Estimates, from a fitted model

compound | ML-estimated lattice constant a [angstroms]
LiMgSiPt (F-43m): 6.06
Mn0.09Co0.91GeNi (P6_3/mmc): 4.14
Gd5Pd3 (P6_3/mcm): 8.7
Ni1.48Rh0.52 (Fm-3m): 3.79
Eu3.86Sc0.14Br6O (P6_3mc): 9.8
CePt3Ge0.5Si0.5 (P4mm): 4.74
Sb1.36As0.64 (R3m): 4.19
Sc0.9Lu0.1Br (R-3m): 6.09